ML-r2SCAN predicts that KTlF4 (P31) has a universal anisotropy factor AU of 0.183.
ML-r2SCAN predicts that orthorhombic CaPt2P4 (Fddd) has a bare Drude plasma energy of 2.39 eV.